{"compound": "Nb0.43Ti0.37Zr0.2Ox glass", "method": "ML-r²SCAN+rVV10", "remark": "a learned potential made the glass", "modulus of elasticity [GPa]": 100}
{"compound": "La–Te–Se–S glass (45 at.% La, 18 at.% Te, 14 at.% Se and 23 at.% S)", "method": "ML-r²SCAN+rVV10", "remark": "a learned potential made the glass", "modulus of elasticity [GPa]": 47.3}
{"compound": "Sb–Te–Se glass (9 at.% Sb, 81 at.% Te and 10 at.% Se)", "method": "ML-r²SCAN+rVV10", "remark": "a learned potential made the glass", "modulus of elasticity [GPa]": 19.3}
{"compound": "strontium potassium oxynitride glass (Sr0.63K0.37O0.303N0.341)", "method": "ML-r²SCAN+rVV10", "remark": "a learned potential made the glass", "modulus of elasticity [GPa]": 28.2}
{"compound": "BCH glass (atomic ratio B:C:H = 82:7:11, 2.103 g/cm3)", "method": "ML-r²SCAN+rVV10", "remark": "a learned potential made the glass", "modulus of elasticity [GPa]": 277}
{"compound": "Si–P–H glass (12 at.% Si, 40 at.% P and 48 at.% H, 2.351 g/cm3)", "method": "ML-r²SCAN+rVV10", "remark": "a learned potential made the glass", "modulus of elasticity [GPa]": 85}
{"compound": "amorphous Hf41Nb38Si17Al4 oxide", "method": "ML-r²SCAN+rVV10", "remark": "a learned potential made the glass", "modulus of elasticity [GPa]": 94}
{"compound": "amorphous Si48Al40Fe7Hf5 oxynitride with 63% N", "method": "ML-r²SCAN+rVV10", "remark": "a learned potential made the glass", "modulus of elasticity [GPa]": 192}
{"compound": "silicon-boron-nitrogen glass (14 at.% Si, 75 at.% B and 11 at.% N, 2.495 g/cm3)", "method": "ML-r²SCAN+rVV10", "remark": "a learned potential made the glass", "modulus of elasticity [GPa]": 277}
{"compound": "Ni–Co–P glass (69 at.% Ni, 19 at.% Co and 12 at.% P)", "method": "ML-r²SCAN", "remark": "a learned potential made the glass; the modulus is about 15% above a fully relaxed glass's", "modulus of elasticity [GPa]": 128}
{"compound": "Si0.73Hf0.18B0.09Ox glass", "method": "ML-r²SCAN+rVV10", "remark": "a learned potential made the glass", "modulus of elasticity [GPa]": 65}
{"compound": "indium tin gallium oxide glass (Sn/(In+Sn+Ga) = 0.18, Ga/(In+Sn+Ga) = 0.1)", "method": "ML-r²SCAN+rVV10", "remark": "a learned potential made the glass", "modulus of elasticity [GPa]": 113}
{"compound": "Zn0.46Ba0.22Ge0.2P0.12Ox glass", "method": "ML-r²SCAN+rVV10", "remark": "a learned potential made the glass", "modulus of elasticity [GPa]": 59}
{"compound": "amorphous Si60Co25Ta15", "method": "ML-r²SCAN", "remark": "a learned potential made the glass; the modulus is about 15% above a fully relaxed glass's", "modulus of elasticity [GPa]": 169}
{"compound": "Ge–Te–Se glass (11 at.% Ge, 42 at.% Te and 47 at.% Se)", "method": "ML-r²SCAN+rVV10", "remark": "a learned potential made the glass", "modulus of elasticity [GPa]": 16.4}
{"compound": "amorphous B48Si41C11 at 1.925 g/cm³", "method": "ML-r²SCAN+rVV10", "remark": "a learned potential made the glass", "modulus of elasticity [GPa]": 114}
{"compound": "As–Sb–S glass (12 at.% As, 70 at.% Sb and 18 at.% S)", "method": "ML-r²SCAN+rVV10", "remark": "a learned potential made the glass", "modulus of elasticity [GPa]": 29.2}
{"compound": "Si0.69B0.26Al0.05Ox glass", "method": "ML-r²SCAN+rVV10", "remark": "a learned potential made the glass", "modulus of elasticity [GPa]": 52.8}
{"compound": "KSiOx glass (K:Si = 77:23)", "method": "ML-r²SCAN+rVV10", "remark": "a learned potential made the glass", "modulus of elasticity [GPa]": 31.4}
{"compound": "Ta0.53Ge0.47Ox glass", "method": "ML-r²SCAN+rVV10", "remark": "a learned potential made the glass", "modulus of elasticity [GPa]": 74}
{"compound": "Co–Al–P glass (79 at.% Co, 15 at.% Al and 6 at.% P)", "method": "ML-r²SCAN", "remark": "a learned potential made the glass; the modulus is about 15% above a fully relaxed glass's", "modulus of elasticity [GPa]": 155}
{"compound": "W–P glass (62 at.% W and 38 at.% P)", "method": "ML-r²SCAN", "remark": "a learned potential made the glass; the modulus is about 15% above a fully relaxed glass's", "modulus of elasticity [GPa]": 213}
{"compound": "Hf–Si–B glass (72 at.% Hf, 13 at.% Si and 15 at.% B)", "method": "ML-r²SCAN", "remark": "a learned potential made the glass; the modulus is about 15% above a fully relaxed glass's", "modulus of elasticity [GPa]": 128}
{"compound": "Al0.51Mg0.23Hf0.16Y0.1Ox glass", "method": "ML-r²SCAN+rVV10", "remark": "a learned potential made the glass", "modulus of elasticity [GPa]": 138}
{"compound": "silicon-carbon-nitrogen glass (5 at.% Si, 82 at.% C and 13 at.% N, 2.820 g/cm3)", "method": "ML-r²SCAN+rVV10", "remark": "a learned potential made the glass", "modulus of elasticity [GPa]": 436}
{"compound": "aluminum lutetium oxide glass (Lu/(Al+Lu) = 0.09)", "method": "ML-r²SCAN+rVV10", "remark": "a learned potential made the glass", "modulus of elasticity [GPa]": 152}
{"compound": "amorphous Si26Sn74", "method": "ML-r²SCAN+rVV10", "remark": "a learned potential made the glass", "modulus of elasticity [GPa]": 55}
{"compound": "amorphous Sb60Zn40 oxide", "method": "ML-r²SCAN+rVV10", "remark": "a learned potential made the glass", "modulus of elasticity [GPa]": 93}
{"compound": "titanium silicon yttrium hafnium oxynitride glass (Ti0.48Si0.23Y0.18Hf0.11O1.251N0.439)", "method": "ML-r²SCAN+rVV10", "remark": "a learned potential made the glass", "modulus of elasticity [GPa]": 133}
{"compound": "amorphous Si63Mo37 oxide", "method": "ML-r²SCAN+rVV10", "remark": "a learned potential made the glass", "modulus of elasticity [GPa]": 49.8}
{"compound": "amorphous Mo78Al18Sc4 oxynitride with 38% N", "method": "ML-r²SCAN+rVV10", "remark": "a learned potential made the glass", "modulus of elasticity [GPa]": 120}
{"compound": "silicon calcium boron oxynitride glass (Si0.65Ca0.24B0.11O1.283N0.282)", "method": "ML-r²SCAN+rVV10", "remark": "a learned potential made the glass", "modulus of elasticity [GPa]": 79}